Calculated results with some random noise added

| Formula | Space group | System | Theory | Binding energy of the complex (La_Hf[-1] + W_Hf[+2] → (La_Hf-W_Hf)[+1], positive if bound) [eV] |
|---|---|---|---|---|
| monoclinic hafnia | P2_1/c | La_Hf–W_Hf pair | approximate HSE06 | 0.89 |